Learned estimates of DFT results for possibly hypothetical materials (not simulated directly).

1. orthorhombic SnP2Se4 (I212121, no. 24): ML-r2SCAN meta-GGA density 4.28 g/cm³
2. rhombohedral Cu3K3Si2 (R-3m, no. 166): ML-r2SCAN+rVV10 density 3.14 g/cm³
3. monoclinic In2Ge2S5 (P21/m, no. 11): ML-r2SCAN+rVV10 density 4.27 g/cm³
4. hexagonal MoZr2Mg4N2 (P-62m, no. 189): ML-DFT (PBEsol) density 4.56 g/cm³